{"compound": "CaLa₂SiCl", "space_group": "P4/mmm, tetragonal", "method": "ML-r2SCAN meta-GGA", "plasma frequency ωp [eV]": 3.09}
{"compound": "BaMg2Zn2", "space_group": "P63/mmc", "method": "ML-r2SCAN meta-GGA", "plasma frequency ωp [eV]": 4.21}
{"compound": "Sr2Ca3Sn4", "space_group": "P21/c", "method": "ML-r2SCAN meta-GGA", "plasma frequency ωp [eV]": 1.48}
{"compound": "TiTaCrRu", "space_group": "F-43m", "method": "ML-r2SCAN meta-GGA", "plasma frequency ωp [eV]": 4.97}
{"compound": "La₈Rh₅Ag", "space_group": "I-4, tetragonal", "method": "ML-r2SCAN meta-GGA", "plasma frequency ωp [eV]": 1.84}
{"compound": "Sr₂Zr₁₂Nb₃Ga₁₀Cu", "space_group": "R3m, rhombohedral", "method": "ML-r2SCAN meta-GGA", "plasma frequency ωp [eV]": 1.90}
{"compound": "Ca₂Ta₃Ni", "space_group": "R-3m, rhombohedral", "method": "ML-r2SCAN meta-GGA", "plasma frequency ωp [eV]": 3.54}
{"compound": "Sr3Ni", "space_group": "Pnma", "method": "ML-r2SCAN meta-GGA", "plasma frequency ωp [eV]": 1.71}
{"compound": "RhFe₆Mo", "space_group": "Amm2, orthorhombic", "method": "ML-r2SCAN meta-GGA", "plasma frequency ωp [eV]": 3.64}
{"compound": "Pr₂Fe₁₂P₇", "space_group": "P1, triclinic", "method": "ML-r2SCAN meta-GGA", "plasma frequency ωp [eV]": 1.14}
{"compound": "Fe₂MnGa", "space_group": "Amm2, orthorhombic", "method": "ML-r2SCAN meta-GGA", "plasma frequency ωp [eV]": 4.92}
{"compound": "Sr₂₄Mg₆Al₃In₂Pd", "space_group": "Cccm, orthorhombic", "method": "ML-r2SCAN meta-GGA", "plasma frequency ωp [eV]": 1.46}